Estimated by a model fitted to DFT

Crystal; Symmetry; System; Functional; Remark; Transition level below conduction band (0/-2) [eV]
orthorhombic HfO₂; Pca2₁, No. 29; pair made of La on the Hf site and the Li interstitial; ML-predicted HSE; shallow levels aren't counted; 0.56